Surrogate-model predictions

We ran ML-estimated DFT-HSE06 on a defect pair of O incorporated on the N sublattice and Y incorporated on the Si sublattice in beta-Si3N4 (P63/m) and found that its binding energy (positive if they attract) (between neutral defects) is 5.23 eV. When a defect pair of Al incorporated on the Hf sublattice and a F interstitial defect in ferroelectric orthorhombic HfO2 is calculated with ML-predicted DFT-HSE06, the binding energy (positive if they attract) (Fermi level at mid-gap) is 0.2 eV.